These calculated values have been blurred a little, so none is exact

According to approximate HSE06, the La_Hf substitutional defect with a single Y atom replacing Hf as its nearest neighbour in Hf0.5Zr0.5O2 in hafnia's polar orthorhombic form, with Hf and Zr in alternate (001) planes (remark: the host may rearrange around La_Hf–Y_Hf(+2); the host may rearrange around La_Hf(+1); the host may rearrange around Y_Hf(+1)) has a binding energy associated with La_Hf(+1) + Y_Hf(+1) → La_Hf–Y_Hf(+2) of 1 eV.
At the approximate HSE06 level, a complex of substitutional Hf on the Si sublattice and a V_Si vacancy in quartz (SiO2) (space group P3221) (remark: the host may rearrange around Hf_Si–v_Si(-1); Hf_Si–v_Si can rearrange into a lower defect) shows an energy released by the reaction Hf_Si(0) + v_Si(-1) → Hf_Si–v_Si(-1) of 4.46 eV.